Estimated by a model fitted to DFT

* 4H-SiC, one Mg atom in place of a host Si atom immediately neighbouring an interstitial Li atom: estimated HSE06 binding energy (positive if they attract) (between neutral defects) 3.62 eV
* wurtzite AlN, sodium on the aluminum site next to substitutional silicon on the nitrogen sublattice: ML-HSE06 binding energy (positive if they attract) (Fermi level at mid-gap) 0.94 eV
* monoclinic Ga2O3, C_Ga substitution paired with interstitial Li: ML-estimated HSE06 binding energy evaluated at the host's own trapped hole's level 0.19 eV
* monoclinic HfO2 (P21/c), single S atom replacing O directly beside one Cr atom in an interstitial position: surrogate HSE06 reaction energy gain for S_O(0) + Cr_i(-1) → S_O–Cr_i(-1) 0.62 eV
* Si2N2O (Cmc21), nearest-neighbor pair of P at a Si site and I substituting for N: estimated HSE06 association energy for I_N(0) + P_Si(+1) → I_N–P_Si(+1) 1.49 eV
* diamond cubic Si (Fd-3m), 1NN complex of one H atom in an interstitial position with the F_i defect: estimated HSE06 Fermi-level-dependent binding energy at the conduction band's bottom 0.89 eV
* diamond-cubic Ge (Fd-3m), Te atom occupying a Ge site beside a Bi atom occupying a Ge site: surrogate HSE06 binding energy (positive if they attract) (between neutral defects) 0.33 eV
* rutile GeO2, nearest-neighbor pair of tellurium replacing an oxygen atom and calcium substituting for germanium: ML-HSE06 binding energy (attraction positive) for Ca_Ge(-2) + Te_O(+1) → Ca_Ge–Te_O(-1) 1.57 eV
* anatase TiO2 (I41/amd), Cl_O-N_O pair: surrogate HSE06 pair binding energy at total charge +8 -0.53 eV
* zinc-blende InP, La on the In site beside Hf in place of one In atom: ML-predicted HSE06 binding energy for Hf_In(+1) + La_In(0) → Hf_In–La_In(+1) 0.04 eV
* theta-Al2O3, Mg_Al substitution next to an extra, interstitial Cu atom: surrogate HSE06 pair binding energy at total charge 0 0.82 eV
* α-quartz SiO2 (P3221), nearest-neighbour pair of the Na-on-Si substitution and substitutional C on the O site: ML-predicted HSE06 binding energy (positive if they attract) (C_O(0) + Na_Si(-3) → C_O–Na_Si(-3)) 0.22 eV
* monoclinic ZrO2, Be on Zr's site next to P on O's site: estimated HSE06 pair binding energy at total charge +7 3.87 eV
* Hf0.5Zr0.5O2 in hafnia's polar orthorhombic form, with Hf and Zr in alternate (001) planes, Sb_Zr-Ti_Zr complex: ML-predicted HSE06 binding energy when E_F lies at the conduction band's bottom -0.26 eV
* rock-salt MgO, Na interstitial as a nearest neighbour of the As-on-O substitution: ML-HSE06 equilibrium binding energy at mid-gap 0.72 eV
* zinc-blende SiGe, complex of a single Fe interstitial and a single Mg atom replacing Si at nearest-neighbour separation, an ordered alloy: ML-predicted HSE06 binding energy (positive if they attract) (between neutral defects) 1.28 eV
* β-Si3N4, Li_Si-Y_Si complex: surrogate HSE06 complex binding energy for total charge -4 -1.43 eV
* bulk hexagonal BN, nearest-neighbor pair of Zn on the B site and P replacing a B atom: ML-predicted HSE06 binding energy when E_F lies at the conduction band's bottom 0.03 eV
* cuprite (Cu2O), first-neighbour pair formed by one F atom in place of a host O atom and a single Al atom replacing Cu: ML-HSE06 complex binding energy for total charge +1 1.31 eV
* molybdenite (MoS2) (P63/mmc), Al on Mo's site next to interstitial H: ML-predicted HSE06 binding energy when E_F lies at the conduction band's bottom 0.81 eV
* diamond, nearest-neighbor pair of indium at a carbon site and aluminum at a carbon site: ML-estimated HSE06 neutral binding energy 3.93 eV
* rutile SnO2, S on O's site next to interstitial Cl: ML-HSE06 binding energy for E_F pinned at the valence band's top -1.4 eV
* wurtzite GaN, Hf at a site normally held by Ga paired with an empty Ga lattice site at nearest-neighbour distance: estimated HSE06 association energy for Hf_Ga(+1) + v_Ga(0) → Hf_Ga–v_Ga(+1) 0.41 eV